Mn8Al3Ga [Fm-3] | ML-r²SCAN | reflectivity for light of wavelength 550 nm 53.5 %
Zn2RhNb [F-43m, no. 216] | ML-r²SCAN | reflectivity for light of wavelength 550 nm 59.0 %
Al2Ag5Cu4 [C2/m, no. 12] | ML-r²SCAN | reflectivity for light of wavelength 550 nm 67.2 %
Sn2Ca3N2 [P21/m, no. 11] | ML-r²SCAN+rVV10 | reflectivity for light of wavelength 550 nm 34.7 %
Y2MgCuZn2 [Ibam] | ML-r²SCAN | reflectivity for light of wavelength 550 nm 59.3 %
YLaAgAu [F-43m] | ML-r²SCAN | reflectivity for light of wavelength 550 nm 46.2 %
CrGa3Pt2Ca2 [Cm, no. 8] | ML-r²SCAN | reflectivity for light of wavelength 550 nm 51.6 %
Zr4GaGe7 [Pmm2] | ML-r²SCAN | reflectivity for light of wavelength 550 nm 54.9 %
Bi2LaO5 [Cmcm, no. 63] | ML-r²SCAN | reflectivity for light of wavelength 550 nm 14.0 %
Mn3ScSi3 [R-3m, no. 166] | ML-r²SCAN | reflectivity for light of wavelength 550 nm 49.5 %
AlZn2Mg5Ca2 [P4/mbm, no. 127] | ML-r²SCAN | reflectivity for light of wavelength 550 nm 77.6 %
TaPb2Cu [I-4m2] | ML-r²SCAN | reflectivity for light of wavelength 550 nm 54.8 %
CoHfB3 [Cmcm, no. 63] | ML-r²SCAN | reflectivity for light of wavelength 550 nm 51.8 %
GeO2Te2 [P63/mmc, no. 194] | ML-r²SCAN+rVV10 | reflectivity for light of wavelength 550 nm 45.5 %
ScIr2Ge [Cmcm] | ML-r²SCAN | reflectivity for light of wavelength 550 nm 47.6 %
CaPt6Ga [P4/mmm] | ML-r²SCAN | reflectivity for light of wavelength 550 nm 60.1 %
Rh2BaB [Fm-3m, no. 225] | ML-r²SCAN | reflectivity for light of wavelength 550 nm 45.1 %
CdSc2N [Pmmn, no. 59] | ML-r²SCAN | reflectivity for light of wavelength 550 nm 44.4 %
LaPt2CuGe [P4/nmm] | ML-r²SCAN | reflectivity for light of wavelength 550 nm 45.4 %
Ga2InMgBa [I-4m2, no. 119] | ML-r²SCAN | reflectivity for light of wavelength 550 nm 56.0 %
NaZr2Ag5Sb6 [P4/nmm] | ML-r²SCAN+rVV10 | reflectivity for light of wavelength 550 nm 51.0 %
AuLa4Zn5 [P4/mmm] | ML-r²SCAN | reflectivity for light of wavelength 550 nm 65.3 %
Ga3Fe2Ca2Ge [Cm, no. 8] | ML-r²SCAN | reflectivity for light of wavelength 550 nm 49.8 %
Au2PdNi7MnTa [C2/m, no. 12] | ML-r²SCAN | reflectivity for light of wavelength 550 nm 61.6 %